Predictions of a model fitted to DFT for known or invented materials (not first-principles results).

Calculations on PtWSe4 in P42/mcm with ML-r²SCAN+rVV10 yield an enthalpy of formation of -0.31 eV/atom.

With ML-r²SCAN+rVV10, we obtain for C₂H₇O₂N₃ in P1̄, triclinic an enthalpy of formation of -0.48 eV/atom.

With ML-r²SCANh, we obtain for Zn₂PbS₄ in P1̄, triclinic an enthalpy of formation of -0.63 eV/atom.

With ML-r2SCAN, we obtain for Ca₃Ta₂O₈ in I4₁/a, tetragonal an enthalpy of formation of -3.33 eV/atom.

With ML-r2SCAN, we obtain for BaYAs₄Rh₈ in R3̄m, rhombohedral an enthalpy of formation of -0.73 eV/atom.

With ML-r2SCAN, we obtain for Na₄V₄Co₃RuO₁₈ in P1̄, triclinic an enthalpy of formation of -2.06 eV/atom.

Calculations on Au₃Ga in Cmce, orthorhombic with ML-r2SCAN yield an enthalpy of formation of -0.09 eV/atom.

Calculations on Sr2Au4AlGe3 in P-4m2 with ML-r2SCAN yield an enthalpy of formation of -0.58 eV/atom.

Calculations on Y₁₁Ti₂Zn₂Se₁₂ in C2/m, monoclinic with ML-r2SCAN yield an enthalpy of formation of -1.76 eV/atom.

With ML-r²SCAN+U, we obtain for Na₄FeAlO₆ in C2, monoclinic an enthalpy of formation of -1.98 eV/atom.

Calculations on Na₈Ag₃O₃F₈ in P3̄, trigonal with ML-r2SCAN yield an enthalpy of formation of -2.06 eV/atom.

Calculations on RbAgH2Br4 in I222 with ML-r²SCAN+rVV10 yield an enthalpy of formation of -0.75 eV/atom.

With ML-r2SCAN, we obtain for HfMg₂PdPt₃W in Fmmm, orthorhombic an enthalpy of formation of -0.72 eV/atom.

Calculations on Lu₂Ga₃Ni₁₀Sb₅O₃₀ in C2/c, monoclinic with ML-r2SCAN yield an enthalpy of formation of -1.77 eV/atom.

With ML-r2SCAN, we obtain for Hf₂Mn₂N in R3̄m, rhombohedral an enthalpy of formation of -0.78 eV/atom.

With ML-r2SCAN, we obtain for Np4Mn24Co3P15 in P-1 an enthalpy of formation of -0.64 eV/atom.

Calculations on UTiI₆ in C2/m, monoclinic with ML-r²SCAN+rVV10 yield an enthalpy of formation of -1.08 eV/atom.

With ML-r²SCAN+rVV10, we obtain for AlPo₃ in P6₃mc, hexagonal an enthalpy of formation of -0.06 eV/atom.

Calculations on Ti₂TaC in C2/m, monoclinic with ML-r2SCAN yield an enthalpy of formation of -0.47 eV/atom.

Calculations on GeSe₂F₅ in C2/m, monoclinic with ML-r²SCAN+rVV10 yield an enthalpy of formation of -1.93 eV/atom.

Calculations on La6Y2Mg3Nb4Cu in P6/mmm with ML-r²SCAN+rVV10 yield an enthalpy of formation of 0.07 eV/atom.

With ML-r2SCAN, we obtain for BaAlGeF in P4/nmm, tetragonal an enthalpy of formation of -1.91 eV/atom.

With ML-r2SCAN, we obtain for Na₂LiGaF₆ in P2₁/c, monoclinic an enthalpy of formation of -3.08 eV/atom.

With ML-r2SCAN, we obtain for Mg₆Zr₂Zn in I4/mmm, tetragonal an enthalpy of formation of -0.01 eV/atom.